Surrogate-model predictions for possibly hypothetical materials (not simulated directly).

We ran ML-r²SCAN on La dissolved in Pd at 550 K and found that its intergranular segregation free energy is -0.96 eV.
When a neutral vacant In site in triclinic In2Zn2HgI6 [P-1] (In-rich regime) is calculated with ML-r²SCAN+rVV10, the formation energy E_f is 0.80 eV.
We ran ML-r²SCAN+rVV10 on Co(0001)/single-layer PtS2 and found that its unrelaxed work of separation W_sep is 1.61 J/m^2.
We ran ML-HSE06 on a vacant O site in monoclinic LaAl7O12 [C2/c] (remark: further charges may be stable) and found that its (+/0) CTL above the VBM is 3.82 eV.
When tetragonal Th4Nd4Na5O16F [I-4] is calculated with ML-r²SCAN, quasi-harmonic to first order, the direction-averaged linear expansion coefficient α_L(300 K) computed with the r2SCAN functional is 12.8 ×10⁻⁶ K⁻¹.
We ran ML-r²SCAN+rVV10 on tantalum indium phosphorus tellurium oxide glass (In/(Ta+In+P+Te) = 0.31, P/(Ta+In+P+Te) = 0.24, Te/(Ta+In+P+Te) = 0.1) (remark: a learned potential made the glass) and found that its formation energy E_f is -2.42 eV/atom.
When the LaIn0.25Al0.75O3–KNbO3 heterointerface (substrate: SrTiO3(001)) is calculated with an ML model of a dielectric-dependent hybrid + spin-orbit coupling (remark: this method failed a lab check), the CBO (second layer − the first layer) is -3.38 eV.
When cubic Ti4Li2O9 [Ia-3d] is calculated with ML-r²SCAN, quasi-harmonic to first order, the direction-averaged linear expansion coefficient α_L(300 K) computed with the r2SCAN functional is 7.7 ×10⁻⁶ K⁻¹.